# Approximate values from a learned model for possibly hypothetical materials

crystal  space group  system  method  lattice thermal conductivity including grain-boundary scattering (100 nm grains) [W m-1 K-1]
MnLuO(PO4)  P21/c  at 300 K  ML-r2SCAN+U  2.18
potassium strontium copper sulfide (K<sub>3</sub>SrCu<sub>7</sub>S<sub>6</sub>)  C2/m  evaluated at temperature T = 300 K  ML-r²SCAN  0.97
RuSeS  P2<sub>1</sub>3  evaluated at temperature T = 300 K  ML-r²SCAN  11.2
CuZr2O5  P21/c  at 300 K  ML-r²SCAN  3.37